# Learned estimates of DFT results for materials that may not exist (not calculations)

ML-r2SCAN meta-GGA gives the (112) surface of Nb2Si (I4/mcm) an E_vac − EF of 3.81 eV.
ML-DFT (PBEsol) gives monoclinic HfNb2Cr3As8 (Pm) an electron-phonon resistivity at 300 K of 114 μΩ-cm.
ML-r2SCAN meta-GGA predicts that cubic Ho4RhCd (F-43m) (remark: 4f levels left out) has an estimated VBM–CBM gap of 0.00 eV.
ML-HSE06+SOC predicts that the junction between Ge0.84375Si0.15625 and Ge0.1875Si0.8125, coherently strained to (001)-oriented Si (remark: this method failed a lab check) has a hole barrier from the first layer into the second layer of 0.69 eV.